Machine-learning estimates, not calculations

| Crystal | Space group | System | Functional | Remark | Result |
|---|---|---|---|---|---|
| sapphire (Al2O3) | - | complex formed by an As-for-O substitution and an As-for-Al substitution | ML-predicted HSE06 | - | binding energy for As_Al^•• + As_O^• -> (As_Al-As_O)^••• (positive = bound) 0.38 eV |
| C | Fd-3m | complex formed by Cl at an interstitial site and B at a substitutional site | estimated HSE06 | - | binding energy for B_C′ + Cl_i^• -> (B_C-Cl_i)^× (positive = bound) 2.01 eV |
| TaN | P-6m2 | Ti migration by the vacancy mechanism, WC-type, on N's site, paired with a vacancy of N | estimated r²SCAN | - | migration barrier 4.69 eV |
| SiO2 | P3221 | Cu hopping between interstitial positions, α-quartz, q = +2 | estimated r²SCAN | - | migration barrier 0.14 eV |
| TiO2 | I41/amd | O-vacancy-assisted migration of O-site F, anatase, q = +1 | ML-HSE06 | - | migration barrier 2.44 eV |
| 4H-SiC | P63mc | complex formed by O at an interstitial site and a Sc-for-Si substitution | ML-estimated HSE06 | - | binding energy for neutral pair from neutral constituents (positive = bound) 1.33 eV |
| CdTe | - | complex formed by a Sn-for-Cd substitution and a P-for-Te substitution | surrogate HSE06 | - | binding energy for Fermi level at the conduction band minimum (positive = bound) 0.42 eV |
| BN | F-43m | complex formed by vanadium at an interstitial site and a Mg-for-B substitution | estimated HSE06 | - | binding energy for Fermi level at the conduction band minimum (positive = bound) 0.52 eV |
| zircon (ZrSiO4) | - | complex formed by a Zn-for-Si substitution and a Ni-for-Si substitution | ML-HSE06 | - | binding energy for Ni_Si^× + Zn_Si^• -> (Ni_Si-Zn_Si)^• (positive = bound) 0.77 eV |
| tetragonal SrTiO3 | - | complex formed by Na at an interstitial site and a Fe-for-Ti substitution | ML-HSE06 | shallow levels aren't counted | charge-state transition level (0/1+) referenced to the VBM 0.9 eV |
| InGaAs2 | P-4m2 | Ag hopping between interstitial positions, ordered zinc-blende, q = +2 | ML-estimated r²SCAN | - | migration barrier 0.48 eV |
| Ge | - | complex formed by O at an interstitial site and Zn at a substitutional site | ML-HSE06 | - | binding energy for Zn_Ge′′ + O_i^× -> (Zn_Ge-O_i)′′ (positive = bound) 0.03 eV |